Approximate values from a learned model for known or invented materials (not calculations)

With ML-DFT-r2SCAN, we obtain for Ba2SrTeO6 (space group C2/m) an effective mass (holes) of 3.6 m₀. Calculations on KLaW2O8 (space group C2/m) with ML-r²SCAN+rVV10 yield an effective mass (holes) of 4.1 m₀. Calculations on chalcopyrite BeGeAs2 with ML-DFT-r2SCAN yield an effective mass (holes) of 0.318 m₀. With ML-r²SCAN+rVV10, we obtain for MgHg2H6 (space group C2/m) an effective mass (holes) of 0.65 m₀. Calculations on C18F26K2N2O4Hf4 (space group P-1) with ML-r²SCAN+rVV10 yield an effective mass (holes) of 13.8 m₀. Calculations on RaPa2S6 (space group P-31m) with ML-r²SCAN+rVV10 yield an effective mass (holes) of 1.53 m₀. With ML-HSE06 with spin-orbit coupling where it matters, averaged at 300 K, over all directions, we obtain for AgAt (space group F-43m) an average hole effective mass (HSE06) of 0.63 m₀. With ML-DFT-r2SCAN, we obtain for SrGdH4ClO4 (space group P-1) an effective mass (holes) of 6.3 m₀.